# Neural-network predictions for materials that may not exist

[ML-r2SCAN on a learned potential's paths] Mg₅Ga₂ (#72), Mg hopping between interstitial positions, path: the easiest: migration barrier = 0.1 eV
[ML-DFT (r2SCAN)] UNi (#221), U and Ni on each other's sites, charge: 0: energy to exchange two nearby atoms = 2.2 eV